Rough figures, taken from calculations and perturbed at random.

The approximate LDA (VASP, on a learned potential's structure) result for the grain boundary segregation energy per defect of the Σ7(123) tungsten bicrystal interface with oxygen incorporated interstitially at site 2 is -2.9 eV.
Method: approximate r2SCAN (Ansatz, on a learned potential's structure, mesh ang: 32); property: grain boundary segregation energy per defect; structure: a Σ3 (110) twist boundary in molybdenum with interstitial oxygen at position 1; value: -1.6 eV.
Approximate r2SCAN (Ansatz, on a learned potential's structure, mesh ang: 24) grain boundary segregation energy per defect for the W Σ3(112) grain boundary with Si substituted at the tight site: -0.38 eV.
This section concerns the ruthenium (10-15) grain boundary co-doped with oxygen (interstitial site 3), carbon (loose substitutional site) and sulfur (tight substitutional site), whose grain boundary segregation energy per defect in approximate r²SCAN is about -1.0 eV.
The table lists the approximate r2SCAN (VASP, on a learned potential's structure, cutoff ev: 450, mesh ang: 32, semicore: True) grain boundary segregation energy per defect for a (11-22) grain boundary in ruthenium with oxygen occupying interstitial position 3 as about 0.20 eV.
Entry for the Rh Σ11(113) grain boundary with C substituted at the tight site: approximate r²SCAN grain boundary segregation energy per defect = 0.61 eV.
